# Machine-learning estimates for possibly hypothetical materials (not first-principles results)

We ran ML-r2SCAN with HSE06 band edges on Co incorporated on the Mg sublattice (Co_{Mg}) in tetragonal BaMgSbF in P4/nmm, No. 129 (remark: further charges may be stable) and found that its (0/-) thermodynamic transition level below the conduction band edge is 0.6 eV.
When Sc9GaC2S6O in Pm-3m is calculated with ML-DFT (r2SCAN), the interband imaginary permittivity ε″ at 2 eV is 7.
We ran ML-r2SCAN+rVV10 on La4In2N2Se in Pm and found that its interband imaginary permittivity ε″ at 0.5 eV is 20.
We ran ML-DFT (r2SCAN) on CaTcO3 in R3c and found that its D_calc is 5.2 g/cm³.